Approximate values from a learned model for real and hypothetical materials

crystal & symmetry & functional & Debye characteristic temperature from the first moment of the phonon spectrum [K] \\
\hline
C3H2N2O3 & P21/c & ML-r2SCAN+rVV10 & 1786 \\